Within ML-r2SCAN+rVV10 shifted to the HSE06 gap, Tl4CdBr6 [#24] is found to have a birefringence at long wavelengths of 0.04.
Within ML-r2SCAN+U shifted to the HSE06 gap, Mg2Cu2CoGaO7 [Ima2] is found to have a birefringence at long wavelengths of 0.16.
Pb3(BO3)2 [#2] was studied in ML-r2SCAN shifted to the HSE06 gap, where its birefringence at long wavelengths equals 0.08.
Within ML-r2SCAN shifted to the HSE06 gap + SOC, Ce2N2O [#139] is found to have a birefringence at long wavelengths of 0.20.
Within ML-r2SCAN shifted to the HSE06 gap, Rb3Rh2I9 [R3m] is found to have a birefringence at long wavelengths of 0.03.
Within ML-r2SCAN shifted to the HSE06 gap, ordered Rb0.5Li0.5AcS2 [#63] is found to have a birefringence at long wavelengths of 0.04.
Within ML-r2SCAN+rVV10 shifted to the HSE06 gap, Tl2CaO4 [C2/m] is found to have a birefringence at long wavelengths of 0.14.
ordered Cs0.5Li0.5BBr4 [#147] was studied in ML-r2SCAN+rVV10 shifted to the HSE06 gap, where its birefringence at long wavelengths equals 0.009.
Within ML-r2SCAN+rVV10 shifted to the HSE06 gap, Ag8H7Cl3O2 [P-1] is found to have a birefringence at long wavelengths of 0.09.
Within ML-r2SCAN+rVV10 shifted to the HSE06 gap, C22H24MgCl2N8O2S2 [#2] is found to have a birefringence at long wavelengths of 0.4.
YVO3 [#14] was studied in ML-r2SCAN+U shifted to the HSE06 gap, where its birefringence at long wavelengths equals 0.09.
Within ML-r2SCAN shifted to the HSE06 gap, CaLaF5 [#15] is found to have a birefringence at long wavelengths of 0.025.